Rough figures, taken from calculations and perturbed at random

According to approximate HSE06, substitutional La on the Hf site and a single F interstitial side by side in monoclinic HfO2 [P21/c] (remark: F_i can rearrange into a lower defect) has a binding energy for E_F pinned at the conduction band's bottom of 0.63 eV.

According to approximate HSE06, a complex of Al replacing a Zr atom and a H_i interstitial in HfZrO4 [Pc] (an ordered alloy) has a pair binding energy for a Fermi level at mid-gap of 1.01 eV.

According to approximate HSE06, a missing gallium atom beside substitutional zinc on the gallium sublattice in wurtzite GaN [P63mc] (remark: Zn_Ga–v_Ga(0) can rearrange into a lower defect; the host may rearrange around Zn_Ga–v_Ga(0); Zn_Ga–v_Ga can rearrange into a lower defect) has an energy of the 0/-1 transition below the conduction band bottom of 1.66 eV.